According to ML-r²SCAN, BaSrScO4 (space group I4mm) has a predicted energy band gap of 0.00 eV.